According to ML-r2SCAN meta-GGA, (SiO2)0.742(TiO2)0.227(Ta2O5)0.031 glass (remark: a learned potential made the glass) has a formation energy of -2.95 eV/atom.
At the ML-r2SCAN meta-GGA level, (SiO2)0.465(SrO)0.454(Al2O3)0.081 glass (remark: a learned potential made the glass) shows a formation energy of -3.17 eV/atom.
At the ML-r2SCAN meta-GGA level, (SiO2)0.718(Ta2O5)0.282 glass (remark: a learned potential made the glass) shows a formation energy of -2.92 eV/atom.
According to ML-r2SCAN meta-GGA, (Al2O3)0.648(La2O3)0.204(SiO2)0.148 glass (remark: a learned potential made the glass) has a formation energy of -3.27 eV/atom.
According to ML-r2SCAN meta-GGA, Sr0.55Si0.45O1.11N0.23 glass (remark: a learned potential made the glass) has a formation energy of -2.83 eV/atom.
According to ML-r2SCAN meta-GGA, (Ga2O3)0.562(SrO)0.438 glass (remark: a learned potential made the glass) has a formation energy of -2.48 eV/atom.
At the ML-r2SCAN meta-GGA level, (SiO2)0.56(SrO)0.44 glass (remark: a learned potential made the glass) shows a formation energy of -3.13 eV/atom.
At the ML-r2SCAN meta-GGA level, Si0.6Ta0.31Sc0.09O1.28N0.55 glass (remark: a learned potential made the glass) shows a formation energy of -2.33 eV/atom.
At the ML-r2SCAN meta-GGA level, Si0.64Al0.36O1.15N0.45 glass (remark: a learned potential made the glass) shows a formation energy of -2.38 eV/atom.
According to ML-r2SCAN meta-GGA, Ge0.55B0.45O1.4N0.25 glass (remark: a learned potential made the glass) has a formation energy of -2.09 eV/atom.
According to ML-r2SCAN meta-GGA, (SiO2)0.913(Al2O3)0.087 glass (remark: a learned potential made the glass) has a formation energy of -2.93 eV/atom.
At the ML-r²SCAN+D3 level, amorphous Ge34As11Sb19Si36 (remark: a learned potential made the glass) shows a formation energy of -0.11 eV/atom.